crystal, symmetry, system, method, ΔH_sol (elemental solute reference) [eV]
fcc aluminium, -, Ga as a dilute alloying solute, ML-DFT (r2SCAN), 0.30
Pd, P63/mmc, dilute Au solute, ML-DFT (r2SCAN), -0.09